ML estimates for known or invented materials (not simulated directly).

ML-HSE06 run on NiMnO3 [C2/c] finished: high-frequency dielectric constant = 6.5
ML-r2SCAN run on Hf21Ta33Mo8 [Cmcm, No. 63] finished: modulus of elasticity in shear = 61 GPa
ML-r2SCAN+rVV10 run on trigonal Sc2C(0001)/orthorhombic LaRh(010) (remark: this method failed a lab check) finished: work of separation (WoS) = 1.9 J/m²
ML-r2SCAN+rVV10 run on C21H12 (sumanene) [R3c, No. 161] finished: me* = 5 m₀
ML-r2SCAN+rVV10 run on La4Zn3In3Co2 [Pm, No. 6] finished: K0 = 62 GPa
ML-r2SCAN run on crystalline MoAlC2 on amorphous HfO2 (remark: a learned potential made the glass) finished: unrelaxed W_sep = 2.4 J/m²
ML-r2SCAN with HSE06's shift run on a-W0.58Hf0.22Ba0.2O2.38 (remark: a learned potential made the glass; this method failed a lab check) finished: predicted optical band gap Eg from the Tauc plot = 4.4 eV
ML-HSE06+SOC run on Ga0.75In0.25As–Al0.875In0.125Sb heterointerface, pseudomorphic on GaSb(001) (remark: this method failed a lab check) finished: conduction band step from In0.25Ga0.75As to In0.125Al0.875Sb = 1.3 eV
ML-r2SCAN with hybrid band edges run on a-Si2P2O9 deposited on GaN (remark: a learned potential made the glass; this method failed a lab check) finished: electron tunneling barrier = 4.5 eV
ML-HSE06+SOC run on Ge/Si0.375Ge0.5Sn0.125 on Si(001) (remark: this method failed a lab check) finished: valence band step from Si0.375Ge0.5Sn0.125 to Ge = 0.1 eV
ML-r2SCAN run on SrRhGa2Al4 [P4/mmm, No. 123] finished: K0 = 84 GPa
ML-r2SCAN run on NaBa4AuS4 [I4/mmm, No. 139], neutral S monovacancy, μ_S at the S-rich limit finished: defect formation energy = 4.7 eV